Machine-learning estimates, not calculations

With ML-HSE06, we obtain for substitutional Ti on the Zr sublattice beside substitutional P on the O sublattice in monoclinic ZrO2 (remark: shallow levels aren't counted) a location of ε(+5/+3) above the valence band edge of 2.11 eV.